# Values estimated by a neural network for real and hypothetical materials (not simulated directly)

- Ba5Sb4 (Cmce), C-on-Sb substitution: ML-HSE06 (remark: further charges may be stable) (1−/0) CTL above the VBM 0.46 eV
- BaC2O4 (barium oxalate) (P2_1/c): ML-r²SCAN+rVV10 incompressibility 50.0 GPa
- PbCuAl6La8O24 (Im-3m): ML-r2SCAN electron effective mass 2.51 m_0
- AlGaHf4C2 (P-6m2): ML-r2SCAN ΔE_f -0.80 eV/atom
- Cs2H4TeO6 (C2/c): ML-HSE06 estimated energy band gap 4.84 eV
- RuNbSb (F-43m), Ge-on-Sb substitution, defect formation energy minimized over growth conditions: ML-r²SCAN with HSE06 band edges (remark: further charges may be stable) energy of defect formation with the Fermi level at the gap centre 0.45 eV
- ZrSeO2 (P2_1/m), (101) surface plane, from the bulk band edges: ML-HSE06 VBM depth below vacuum 5.40 eV
- MgCl2 (magnesium chloride) (R-3m): ML-r²SCAN+rVV10 (remark: without LO-TO splitting) highest-frequency Γ mode without LO–TO splitting 344 cm⁻¹
- zinc monoantimonide (010) [Pbca]/scandium aluminate (110) [Pnma] junction, lattice match 2: ML-r²SCAN+rVV10 (remark: this method failed a lab check) work of separation 0.76 J/m²
- Td-WTe2/1L-BiOI junction: ML-r²SCAN+rVV10 unrelaxed work of adhesion 0.21 J/m²
- 44.2Y2O3-45HfO2-10.9Lu2O3 glass (mol%): ML-r²SCAN with HSE06's shift (remark: a learned potential made the glass; this method failed a lab check) estimated band gap energy by the Tauc method 5.38 eV
- indium monotelluride (111) [Fm-3m]/La4Ti3O12 (0001) [R-3] contact: ML-r²SCAN+rVV10 with HSE06 band edges (remark: this method failed a lab check) Schottky barrier height for electrons 1.04 eV
- NbSn2RhO8 (Cmmm): ML-HSE06 ε_∞ 5.01
- Ba4Sr4LiHC12 (P4/mbm), vacancy on the H sublattice, defect formation energy minimized over growth conditions: ML-r²SCAN with HSE06 band edges (remark: further charges may be stable) energy of defect formation with the Fermi level at the gap centre -0.20 eV
- P63/mmc K3Sb(10-11) on I4/mmm Sr3Ti2O7(001): ML-r²SCAN+rVV10 with HSE06 band edges VBO (K3Sb − Sr3Ti2O7) 2.22 eV
- Al2SiS5 (Pnma), Si interstitial: ML-r²SCAN with HSE06 band edges (remark: further charges may be stable) (0/1+) CTL above the VBM 1.81 eV
- a-Al0.6Sm0.4O1.5/gallium nitride interface: ML-r²SCAN with hybrid band edges (remark: a learned potential made the glass; this method failed a lab check; 4f levels left out) conduction-band offset ΔE_c (Al0.6Sm0.4O1.5 relative to GaN) 2.00 eV
- KRbGa2As2O7 (C2/c): ML-r2SCAN electron effective mass 1.44 m_0
- Bi2CaO4 (Pnma): ML-HSE06 (remark: without LO-TO splitting) highest-frequency Γ mode without LO–TO splitting 602 cm⁻¹
- ZrSr7Si6O21 (R-3): ML-r2SCAN estimated energy band gap 5.18 eV
- Lu5Si3/aluminum nitride (0001) contact: ML-r2SCAN γ_int 1.62 J/m²
- Sb (antimony) (I4_1/amd), dilute Sn dopant: ML-r2SCAN solution energy E_sol (elemental solute reference) -0.02 eV
- InSeF (C2/m), at T = 300 K: ML-r²SCAN+rVV10 κ_L (isotopically pure) 3.18 W/(m K)
- Td-WTe2/1L-α-In2Se3 (tetrahedral indium down) junction: ML-r²SCAN+rVV10 unrelaxed work of adhesion 0.24 J/m²